Properties predicted by machine learning for known or invented materials (not first-principles results).

According to ML-r²SCAN+rVV10, orthorhombic TeIr<sub>4</sub>Se<sub>4</sub>I<sub>4</sub>Br<sub>2</sub> [Pmm2, orthorhombic] has an estimated band gap of 0.25 eV. At the ML-r2SCAN level, Mn and Ge on each other's sites in MnGe [P213] (charge: 0) shows an energy to exchange two nearby atoms of 1.77 eV. According to ML-DD-RSH-CAM, V<sub>N</sub> in triclinic AlP<sub>3</sub>Se<sub>4</sub>I<sub>9</sub>Br<sub>3</sub>N<sub>4</sub> [P-1, triclinic] (remark: further charges may be stable) has a transition level above valence band (+1/0) of 0.99 eV. According to ML-r²SCAN+rVV10, 1L GaS/Fe(110) has a unrelaxed work of separation of 1.14 J/m². At the ML-r2SCAN level, tetragonal Ba<sub>3</sub>MgZn<sub>3</sub>SnAu<sub>10</sub> [P4mm, tetragonal] shows a plasma frequency of 4.29 eV. According to ML-r²SCAN+U and HSE06, triclinic iron indium tin oxide Fe<sub>2</sub>InSnO<sub>6</sub> [P1, triclinic] has an electronic permittivity of 4.52. According to ML-r²SCAN+rVV10, a (0 0 1) slab of monoclinic KGd<sub>3</sub>O<sub>2</sub>NI<sub>3</sub> [C2/m, monoclinic] has a surface energy of 0.19 J/m2. At the ML-r2SCAN level, hexagonal YIr<sub>6</sub>Ge<sub>3</sub>Si [P-6m2, hexagonal] shows an estimated band gap of 0.00 eV. At the ML-r²SCAN+rVV10 level, the I4<sub>1</sub>/a CaMoO<sub>4</sub>(112)/P6<sub>3</sub>/mmc MoSe<sub>2</sub>(0001) interface, fit 2 (remark: this method failed a lab check) shows a work of separation of 0.30 J/m². At the ML model of a dielectric-dependent hybrid + spin-orbit coupling level, the K<sub>0.5</sub>Na<sub>0.5</sub>NbO<sub>3</sub>/CaHf<sub>0.75</sub>Ge<sub>0.25</sub>O<sub>3</sub> interface grown on PrScO<sub>3</sub>(001) (remark: this method failed a lab check) shows a hole barrier from the first layer into the second of 0.54 eV. At the ML-HSE06 level, a (1 0 0) slab of orthorhombic KNa<sub>2</sub>PO<sub>4</sub> [Pna2<sub>1</sub>, orthorhombic] (from the bulk band edges) shows an ionization energy of 5.91 eV. At the ML model of a learned potential level, amorphous Al<sub>0.49</sub>Ti<sub>0.26</sub>Sc<sub>0.25</sub>O<sub>x</sub>N<sub>y</sub> (N/(N+O) = 0.3) shows a density of 3.64 g/cm³. At the ML-r2SCAN level, MgHf4In5 [P4/mmm] shows a formation energy of -0.22 eV/atom. At the ML-r²SCAN with HSE06 band edges level, S vacancy in CdMo3S4 [P-1] (in the growth that favours it most) (remark: further charges may be stable) shows a formation energy with Fermi level in mid gap of 1.67 eV. At the ML-r2SCAN level, Sb solute in Ag at 850 K shows a free energy of segregation to grain boundaries of -0.15 eV. According to ML-r2SCAN, Ba6ZnAu3 [P21/m] has a formation energy of -0.51 eV/atom. According to ML-HSE06, BaAlSbS4 [P21/m] has an electronic permittivity of 5.02. According to ML-r2SCAN, triclinic Zn<sub>5</sub>As<sub>7</sub>P<sub>3</sub> [P-1, triclinic] (remark: without LO-TO splitting) has a highest zone-center phonon frequency of 424 cm-1. At the ML-r2SCAN level, monoclinic dithallium triselenide (Tl<sub>2</sub>Se<sub>3</sub>) [Cc, monoclinic] shows a bulk modulus of 17.4 GPa. According to ML-r2SCAN, a (0 0 1) slab of tetragonal gadolinium copper arsenide GdCuAs<sub>2</sub> [P4/nmm, tetragonal] has a work function of 5.06 eV. At the ML-r2SCAN level, the (001) surface of SrNiCd [C2/m] shows a surface energy of 0.53 J/m2. According to ML-r2SCAN, a (2 0 1) slab of tetragonal lanthanum copper oxide LaCu<sub>3</sub>O<sub>6</sub> [P4<sub>2</sub>/nmc, tetragonal] has a surface energy of 0.87 J/m2. At the ML-r²SCAN with HSE06's shift level, amorphous Ge<sub>52</sub>Se<sub>25</sub>Te<sub>23</sub> (remark: a learned potential made the glass; this method failed a lab check) shows an estimated Tauc gap of 0.50 eV. According to ML-r2SCAN, tetragonal magnesium scandium oxide Mg<sub>2</sub>ScO<sub>3</sub> [I4mm, tetragonal] has an estimated band gap of 0.00 eV.